Properties predicted by machine learning for real and hypothetical materials.

* amorphous Tm₀.₇In₀.₃O₁.₅ in contact with GaN: ML-r2SCAN with hybrid band edges (remark: a learned potential made the glass; this method failed a lab check; 4f levels left out) conduction-edge offset (insulator minus the semiconductor) 0.00 eV
* amorphous Lu₀.₉La₀.₁O₁.₅ in contact with monolayer MoTe₂: ML-r2SCAN with hybrid band edges (remark: a learned potential made the glass; this method failed a lab check) conduction-edge offset (insulator minus the semiconductor) 2.70 eV
* amorphous Dy₂O₃ in contact with InGaAs₂: ML-r2SCAN with hybrid band edges (remark: a learned potential made the glass; this method failed a lab check; 4f levels left out) conduction-edge offset (insulator minus the semiconductor) 2.40 eV
* amorphous Ba0.5Zn0.5O0.73N0.18 on GaN: ML-r2SCAN with hybrid band edges (remark: a learned potential made the glass; this method failed a lab check) conduction-edge offset (insulator minus the semiconductor) 0.23 eV
* amorphous Si₀.₈Al₀.₂O₁.₆₃N₀.₁₈ in contact with monolayer MoSe₂: ML-r2SCAN with hybrid band edges (remark: a learned potential made the glass; this method failed a lab check) conduction-edge offset (insulator minus the semiconductor) 2.39 eV
* amorphous Ti₀.₉Sc₀.₁O₁.₉₅ in contact with InGaAs₂: ML-r2SCAN with hybrid band edges (remark: a learned potential made the glass; this method failed a lab check) conduction-edge offset (insulator minus the semiconductor) 1.48 eV
* amorphous SiZnO₃ in contact with GaN: ML-r2SCAN with hybrid band edges (remark: a learned potential made the glass; this method failed a lab check) conduction-edge offset (insulator minus the semiconductor) 1.89 eV
* amorphous Zr₂Sb₂O₉ in contact with Si: ML-r2SCAN with hybrid band edges (remark: a learned potential made the glass; this method failed a lab check) conduction-edge offset (insulator minus the semiconductor) 0.40 eV
* amorphous Si₀.₉Ca₀.₁O₁.₉ in contact with monolayer WSe₂: ML-r2SCAN with hybrid band edges (remark: a learned potential made the glass; this method failed a lab check) conduction-edge offset (insulator minus the semiconductor) 2.13 eV
* amorphous Ti₀.₆Si₀.₄O₂ in contact with GaN: ML-r2SCAN with hybrid band edges (remark: a learned potential made the glass; this method failed a lab check) conduction-edge offset (insulator minus the semiconductor) 1.42 eV
* amorphous Ho0.6Si0.4O1.7 on Si3Ge: ML-r2SCAN with hybrid band edges (remark: a learned potential made the glass; this method failed a lab check; 4f levels left out) conduction-edge offset (insulator minus the semiconductor) 2.39 eV
* amorphous Y₀.₈La₀.₂O₁.₅ in contact with 4H-SiC: ML-r2SCAN with hybrid band edges (remark: a learned potential made the glass; this method failed a lab check) conduction-edge offset (insulator minus the semiconductor) -0.10 eV
* amorphous Ti₂Y₂O₇ in contact with InP: ML-r2SCAN with hybrid band edges (remark: a learned potential made the glass; this method failed a lab check) conduction-edge offset (insulator minus the semiconductor) 1.88 eV
* amorphous Al0.5Sm0.5O1.09N0.27 on monolayer MoTe2: ML-r2SCAN with hybrid band edges (remark: a learned potential made the glass; this method failed a lab check; 4f levels left out) conduction-edge offset (insulator minus the semiconductor) 2.26 eV
* amorphous Si₀.₈Ge₀.₂O₂ in contact with Si: ML-r2SCAN with hybrid band edges (remark: a learned potential made the glass; this method failed a lab check) conduction-edge offset (insulator minus the semiconductor) 2.49 eV
* amorphous Be₀.₇La₀.₃O₁.₁₅ in contact with Si: ML-r2SCAN with hybrid band edges (remark: a learned potential made the glass; this method failed a lab check) conduction-edge offset (insulator minus the semiconductor) 2.26 eV
* amorphous Sn₀.₈Dy₀.₂O₁.₉ in contact with InAlAs₂: ML-r2SCAN with hybrid band edges (remark: a learned potential made the glass; this method failed a lab check; 4f levels left out) conduction-edge offset (insulator minus the semiconductor) -0.88 eV
* amorphous Al₀.₇Ti₀.₃ON₀.₄₃ in contact with GaAs: ML-r2SCAN with hybrid band edges (remark: a learned potential made the glass; this method failed a lab check) conduction-edge offset (insulator minus the semiconductor) 1.04 eV
* amorphous Sc₀.₆Si₀.₄O₁.₀₃N₀.₄₄ in contact with monolayer MoS₂: ML-r2SCAN with hybrid band edges (remark: a learned potential made the glass; this method failed a lab check) conduction-edge offset (insulator minus the semiconductor) 2.31 eV
* amorphous Al0.9In0.1O1.5 on monolayer WSe2: ML-r2SCAN with hybrid band edges (remark: a learned potential made the glass; this method failed a lab check) conduction-edge offset (insulator minus the semiconductor) 0.58 eV
* amorphous Al₀.₅Sc₀.₅O₀.₉₁N₀.₃₉ in contact with InGaAs₂: ML-r2SCAN with hybrid band edges (remark: a learned potential made the glass; this method failed a lab check) conduction-edge offset (insulator minus the semiconductor) 2.53 eV
* amorphous Si0.8La0.2O1.16N0.5 on monolayer MoSe2: ML-r2SCAN with hybrid band edges (remark: a learned potential made the glass; this method failed a lab check) conduction-edge offset (insulator minus the semiconductor) 2.29 eV
* amorphous Zn₀.₆Ti₀.₄O₁.₄ in contact with GaN: ML-r2SCAN with hybrid band edges (remark: a learned potential made the glass; this method failed a lab check) conduction-edge offset (insulator minus the semiconductor) 0.93 eV
* amorphous La0.6Lu0.4O1.5 on SiGe: ML-r2SCAN with hybrid band edges (remark: a learned potential made the glass; this method failed a lab check) conduction-edge offset (insulator minus the semiconductor) 2.23 eV
* amorphous Sr₀.₈Ti₀.₂O₁.₂ in contact with monolayer WSe₂: ML-r2SCAN with hybrid band edges (remark: a learned potential made the glass; this method failed a lab check) conduction-edge offset (insulator minus the semiconductor) 2.85 eV
* amorphous La0.7B0.3O1.29N0.14 on GaAs: ML-r2SCAN with hybrid band edges (remark: a learned potential made the glass; this method failed a lab check) conduction-edge offset (insulator minus the semiconductor) 2.09 eV
* amorphous Ti0.8Nb0.2O2.1 on monolayer WS2: ML-r2SCAN with hybrid band edges (remark: a learned potential made the glass; this method failed a lab check) conduction-edge offset (insulator minus the semiconductor) -0.01 eV
* amorphous Al₀.₇Dy₀.₃O₁.₅ in contact with monolayer WS₂: ML-r2SCAN with hybrid band edges (remark: a learned potential made the glass; this method failed a lab check; 4f levels left out) conduction-edge offset (insulator minus the semiconductor) 2.37 eV
* amorphous Al₀.₈La₀.₂O₁.₂₉N₀.₁₄ in contact with GaN: ML-r2SCAN with hybrid band edges (remark: a learned potential made the glass; this method failed a lab check) conduction-edge offset (insulator minus the semiconductor) 2.22 eV
* amorphous Ti₀.₇Er₀.₃O₁.₈₅ in contact with monolayer WS₂: ML-r2SCAN with hybrid band edges (remark: a learned potential made the glass; this method failed a lab check; 4f levels left out) conduction-edge offset (insulator minus the semiconductor) 0.73 eV
* amorphous Al₀.₇B₀.₃O₁.₅ in contact with InGaAs₂: ML-r2SCAN with hybrid band edges (remark: a learned potential made the glass; this method failed a lab check) conduction-edge offset (insulator minus the semiconductor) 3.71 eV
* amorphous La₀.₆Zr₀.₄O₁.₇ in contact with Si: ML-r2SCAN with hybrid band edges (remark: a learned potential made the glass; this method failed a lab check) conduction-edge offset (insulator minus the semiconductor) 1.76 eV